Machine-learning estimates, not calculations

We ran estimated hybrid DFT (HSE06) on a Br-for-O substitution adjacent to a Cd-for-Sr substitution in tetragonal strontium titanium oxide (remark: shallow levels aren't counted) and found that its charge-state transition level (+3/+1) referenced to the VBM is 0.5 eV.

When a Lu-for-B substitution adjacent to an Y-for-B substitution in h-boron nitride is calculated with ML-hybrid DFT (HSE06) (remark: shallow levels aren't counted), the charge-state transition level (+2/+1) referenced to the VBM is 0.47 eV.

When C on O's site next to interstitial Ni in cubic Sc2O3 in Ia-3 is calculated with surrogate hybrid DFT (HSE06) (remark: shallow levels aren't counted), the charge-state transition level (+6/+4) referenced to the VBM is 1.89 eV.

We ran estimated hybrid DFT (HSE06) on a B-for-Zr substitution adjacent to a Be-for-Zr substitution in HZO in Pc (ordered mixed crystal) (remark: shallow levels aren't counted) and found that its charge-state transition level (0/-1) referenced to the VBM is 1.38 eV.

We ran ML-predicted hybrid DFT (HSE06) on Na on Ga's site next to Se on O's site in β-Ga2O3 in C2/m (remark: shallow levels aren't counted) and found that its charge-state transition level (0/-2) referenced to the VBM is 2.43 eV.

When an As-for-Si substitution adjacent to an interstitial Fe atom in α-quartz silicon dioxide in P3221 is calculated with ML-predicted hybrid DFT (HSE06) (remark: shallow levels aren't counted), the charge-state transition level (+1/0) referenced to the VBM is 3.74 eV.

We ran ML-estimated hybrid DFT (HSE06) on interstitial K next to interstitial Mn in HfO2 in Pca21 (remark: shallow levels aren't counted) and found that its charge-state transition level (-2/-4) referenced to the VBM is 5.96 eV.

When As on N's site next to interstitial N in wurtzite AlN in P63mc is calculated with estimated hybrid DFT (HSE06) (remark: shallow levels aren't counted), the charge-state transition level (+3/+2) referenced to the VBM is 0.95 eV.

We ran ML-hybrid DFT (HSE06) on a K-for-Zr substitution adjacent to an interstitial Mn atom in monoclinic zirconium oxide (remark: shallow levels aren't counted) and found that its charge-state transition level (-1/-2) referenced to the VBM is 3.42 eV.

When a W-for-Al substitution adjacent to an interstitial Cu atom in alpha-aluminium oxide is calculated with surrogate hybrid DFT (HSE06) (remark: shallow levels aren't counted), the charge-state transition level (+4/+3) referenced to the VBM is 2.08 eV.

We ran estimated hybrid DFT (HSE06) on a Cl-for-S substitution adjacent to a W-for-Mo substitution in molybdenite (molybdenum(IV) sulfide) in P63/mmc (remark: shallow levels aren't counted) and found that its charge-state transition level (+1/0) referenced to the VBM is 0.82 eV.

When an As-for-N substitution adjacent to a Zr-for-Ga substitution in gallium(III) nitride is calculated with ML-hybrid DFT (HSE06) (remark: shallow levels aren't counted), the charge-state transition level (+2/+1) referenced to the VBM is 0.03 eV.

We ran surrogate hybrid DFT (HSE06) on a P-for-Zn substitution adjacent to a W-for-Zn substitution in cubic zinc(II) sulfide (remark: shallow levels aren't counted) and found that its charge-state transition level (0/-1) referenced to the VBM is 2.45 eV.

When an O-for-C substitution adjacent to a Sn-for-C substitution in 3C-silicon carbide in F-43m is calculated with ML-predicted hybrid DFT (HSE06) (remark: shallow levels aren't counted), the charge-state transition level (+2/+1) referenced to the VBM is 1.64 eV.

When an Ag-for-Ge substitution adjacent to a Na-for-Ge substitution in rutile germanium oxide in P42/mnm is calculated with ML-estimated hybrid DFT (HSE06) (remark: shallow levels aren't counted), the charge-state transition level (+1/0) referenced to the VBM is 0.42 eV.

When Ca on Si's site next to a vacancy of Si in diamond cubic Si in Fd-3m is calculated with ML-predicted hybrid DFT (HSE06) (remark: shallow levels aren't counted), the charge-state transition level (0/-1) referenced to the VBM is 0.77 eV.